the paratellurite-structured TeO₂(100)/Bi(0001) interface was studied in ML-r²SCAN+rVV10 (remark: this method failed a lab check), where its ideal work of separation equals 0.22 J/m^2.
Within ML-r²SCAN+rVV10, the ZrO₂(101) (tetragonal zirconia type)/Cu(111) interface (remark: this method failed a lab check) is found to have an ideal work of separation of 0.92 J/m^2.
the rock salt-structured ZrC(001)/Cu₃Au(111) interface was studied in ML-r²SCAN+rVV10 (remark: this method failed a lab check), where its ideal work of separation equals 2.30 J/m^2.
the fluorite-structured ThO₂(110)/W(110) interface was studied in ML-r²SCAN+rVV10 (remark: this method failed a lab check), where its ideal work of separation equals 1.48 J/m^2.
Within ML-r²SCAN+rVV10, Cu(111) on TiAl-ended Ti3AlC(001) (antiperovskite structure) (remark: this method failed a lab check) is found to have an ideal work of separation of 3.13 J/m^2.
the molybdenum disilicide-structured WSi₂(110)/Co(0001) interface was studied in ML-r²SCAN+rVV10 (remark: this method failed a lab check), where its ideal work of separation equals 4.39 J/m^2.
Within ML-r²SCAN+rVV10, CuPd(110) on Sr-ended SrHfO3(010) (orthorhombic perovskite structure) (remark: this method failed a lab check) is found to have an ideal work of separation of 1.11 J/m^2.
Within ML-r²SCAN+rVV10, the Fe2P-structured Pd₂Si(101̄1)/Pd(001) interface (remark: this method failed a lab check) is found to have an ideal work of separation of 3.34 J/m^2.
the Pb-ended tetragonal perovskite-structured PbTiO₃(100)/Zn(0001) interface was studied in ML-r²SCAN+rVV10 (remark: this method failed a lab check), where its ideal work of separation equals 0.58 J/m^2.
Within ML-r²SCAN+rVV10, the scheelite-structured LiYF₄(112)/Sr(111) interface (remark: this method failed a lab check) is found to have an ideal work of separation of 0.52 J/m^2.
Within ML-r²SCAN+rVV10, the SrO-ended cubic perovskite-structured SrTiO₃(001)/RuAl(110) interface (remark: this method failed a lab check) is found to have an ideal work of separation of 0.95 J/m^2.
the TiO₂(110) (brookite type)/Pt₃Sn(111) interface was studied in ML-r²SCAN+rVV10 (remark: this method failed a lab check), where its ideal work of separation equals 0.74 J/m^2.
Within ML-r²SCAN+rVV10, the SiO₂(0001) (quartz type)/Co(0001) interface (remark: this method failed a lab check) is found to have an ideal work of separation of 0.30 J/m^2.
Within ML-r²SCAN+rVV10, the orthorhombic perovskite-structured CaTiO₃(100)/Bi(0001) interface (remark: this method failed a lab check) is found to have an ideal work of separation of 0.35 J/m^2.
the cubic perovskite-structured KTaO₃(110)/Ag(001) interface was studied in ML-r²SCAN+rVV10 (remark: this method failed a lab check), where its ideal work of separation equals 0.62 J/m^2.
the C(110) (diamond type)/Pb(111) interface was studied in ML-r²SCAN+rVV10 (remark: this method failed a lab check), where its ideal work of separation equals 1.95 J/m^2.
Os(0001) on ZrO2(100) (polar orthorhombic hafnia structure) was studied in ML-r²SCAN+rVV10 (remark: this method failed a lab check), where its ideal work of separation equals 1.77 J/m^2.
the anti-CdI2-structured Ta₂C(011̄1)/Rh(111) interface was studied in ML-r²SCAN+rVV10 (remark: this method failed a lab check), where its ideal work of separation equals 4.93 J/m^2.
Within ML-r²SCAN+rVV10, NiAl(110) on MgGa2O4(001) (spinel structure) (remark: this method failed a lab check) is found to have an ideal work of separation of 0.86 J/m^2.
the ZrO₂(110) (polar orthorhombic hafnia type)/Cu(111) interface was studied in ML-r²SCAN+rVV10 (remark: this method failed a lab check), where its ideal work of separation equals 1.30 J/m^2.
the W5Si3-structured W₅Si₃(101)/Co(0001) interface was studied in ML-r²SCAN+rVV10 (remark: this method failed a lab check), where its ideal work of separation equals 4.34 J/m^2.
Within ML-r²SCAN+rVV10, the SiO₂(100) (rutile type)/V(110) interface (remark: this method failed a lab check) is found to have an ideal work of separation of 1.43 J/m^2.
the anti-rutile-structured Ti₂N(101)/In(101) interface was studied in ML-r²SCAN+rVV10 (remark: this method failed a lab check), where its ideal work of separation equals 2.33 J/m^2.
the W-ended tungsten carbide-structured WC(0001)/Sr(001) interface was studied in ML-r²SCAN+rVV10 (remark: this method failed a lab check), where its ideal work of separation equals 1.75 J/m^2.
Within ML-r²SCAN+rVV10, the FeB-structured TiSi(210)/Pb(001) interface (remark: this method failed a lab check) is found to have an ideal work of separation of 1.16 J/m^2.
Pb(111) on Ga-ended Ti2GaC(0001) (211 MAX structure) was studied in ML-r²SCAN+rVV10 (remark: this method failed a lab check), where its ideal work of separation equals 1.28 J/m^2.
Within ML-r²SCAN+rVV10, the rock salt-structured SrO(001)/Re(0001) interface (remark: this method failed a lab check) is found to have an ideal work of separation of 1.00 J/m^2.
Within ML-r²SCAN+rVV10, the bixbyite-structured Y₂O₃(110)/Bi(0001) interface (remark: this method failed a lab check) is found to have an ideal work of separation of 0.46 J/m^2.
the β-NaFeO2-structured LiGaO₂(010)/Hf(0001) interface was studied in ML-r²SCAN+rVV10 (remark: this method failed a lab check), where its ideal work of separation equals 2.90 J/m^2.
Within ML-r²SCAN+rVV10, the X1 oxyorthosilicate-structured La₂SiO₅(100)/Au(111) interface (remark: this method failed a lab check) is found to have an ideal work of separation of 0.76 J/m^2.
Within ML-r²SCAN+rVV10, CuAu(101) on LiYF4(101) (scheelite structure) (remark: this method failed a lab check) is found to have an ideal work of separation of 0.42 J/m^2.
the fluorite-structured CdF₂(111)/Ru(0001) interface was studied in ML-r²SCAN+rVV10 (remark: this method failed a lab check), where its ideal work of separation equals 1.03 J/m^2.